ML estimates (not first-principles results).

compound	space group	functional	result
Sm2Ga17	R-3m	ML-r2SCAN	intensity reflection coefficient at 450 nm 77.1 %
BaAuSb2	P4/nmm	ML-r2SCAN+rVV10	ε″ (interband, 2 eV) 5.38
Ca2Ir2SrAl3	Cm	ML-r2SCAN	intensity reflection coefficient at 633 nm 54.9 %
NaMgMn2O4	P21	ML-r2SCAN+U and HSE06	highest polar longitudinal optical phonon frequency 700 cm-1